Estimates from a network trained on simulations for real and hypothetical materials (not first-principles results)

ML-r2SCAN on a learned potential's paths gives Y migration by the vacancy mechanism in Y3TeO7 (space group Cmcm) (charge: 3, path: the easiest) a barrier height for migration of 2.4 eV.